Machine-learning estimates, not calculations

Crystal & Functional & Remark & Work of separation [J/m²] \\
\hline
PbO(001)–Ag(001) interface & ML-predicted r²SCAN+rVV10 & this method failed a lab check: a work of adhesion's change between two substrates & 0.7 \\
bcc Nb(110) deposited on orthorhombic Pt2Ge3(201) & ML-predicted r²SCAN+rVV10 & - & 3.72 \\